# A fitted model's guesses for real and hypothetical materials

ML-DFT-r2SCAN run on amorphous Al2O3-Sc2O3-SiO2 (20 mol% Sc2O3 and 18.2 mol% SiO2, balance Al2O3) (remark: a learned potential made the glass) finished: predicted electronic gap counting tail states = 4.25 eV